An isolated Sn solute atom in bcc tungsten was studied in ML-r²SCAN, where its solution energy relative to the elemental solute equals 1.84 eV. Ho2SiO5 (holmium monosilicate) (P2_1/c) was studied in ML-r²SCAN (remark: without LO-TO splitting), where its ω_max(Γ) equals 1030 cm-1. Within ML-r²SCAN, CoGa on InP(110) is found to have an interfacial energy γ of 0.87 J m-2. the BaSrIrNbO6 (111) surface (F-43m) was studied in ML-r²SCAN, where its E_surf equals 1.66 J m-2. NiPt3 (Pmmm) was studied in ML-r²SCAN, where its average linear thermal expansion coefficient at 300 K equals 10.4 ppm/°C. the NaNbO3/KTaO3 interface grown on La0.5Y0.5AlO3(001) was studied in an ML model of a dielectric-dependent hybrid + spin-orbit coupling (remark: this method failed a lab check), where its conduction-band edge of the second layer above that of the first layer equals 0.29 eV. Within an ML model of the study of adsorption in HSE06+D4 (starting from r2SCAN's structures), the TaSbO4 (110) surface (C2/c) is found to have an E_ads(F) from HSE06+D4 of 1.05 eV. Within ML-r²SCAN, ordered AgAlSe0.5S1.5 (C2) is found to have a high-frequency dielectric constant ε_∞ (r2SCAN) of 5.44. Within ML-DD-RSH-CAM with spin-orbit coupling, CsCa23Zr3TaO32 (Fmm2) is found to have a predicted band gap of 7.01 eV. Dy2SrMnO6 (P2_1/c) (at 300 K) was studied in ML-r2SCAN+U, where its monoisotopic lattice thermal conductivity equals 3.6 W m⁻¹ K⁻¹. Within ML-r²SCAN, the MgAu–Si(110) interface, with O segregation is found to have an interfacial energy γ of -0.28 J m-2. GeBH3N2 (C2) was studied in ML-r2SCAN+rVV10, where its effective mass (holes) equals 1.15 mₑ.